Machine-learning estimates for known or invented materials (not simulated directly)

Calculations on KNaIr4Zn2Si4 in Pmma with ML-r2SCAN+rVV10 yield an interband ε2 (2 eV) of 11.2.